Estimates, from a fitted model

ML-estimated modulus of compression [gigapascals]
YMnRh (space group P-62m, no. 189) | 100
LiNd2DyTi2O9 | 140
Ir$_{0.31}$Rh$_{0.69}$ | 300
Si3W2 | 230
MoP$_{3}$ | 160
LaMg$_{13}$ | 37
BaIr$_{2}$Al$_{9}$ (space group P6/mmm, no. 191) | 90
Mg$_{7}$Se$_{3}$S$_{4}$ | 67
La$_{3}$Si$_{2}$BrO$_{8}$ | 110
BaReF$_{9}$ | 25
BaIrBrO$_{2}$ | 54
Zr$_{21}$Ni$_{2}$Sb$_{2}$As$_{12}$ | 130
Cr$_{2}$SiN (space group P6$_{3}$/mmc, no. 194) | 190
CaMnF$_{9}$ | 23
Cs2PrPt16 | 170
Pt$_{4}$Sn$_{2}$O | 180
Nb$_{3}$Cd$_{0.828}$Rh$_{0.072}$ | 160
DyGaRu3 | 180
Sm15Ga44Sn52 | 59
CrBi$_{2}$ | 56
Zr$_{4.354}$Ti$_{1.866}$Mn$_{0.73}$Te$_{2.05}$ | 110
Cs$_{2}$MoH$_{6}$Se$_{12}$ | 12
Si$_{6}$As | 80
Ca(SiAs$_{3}$)$_{4}$ | 47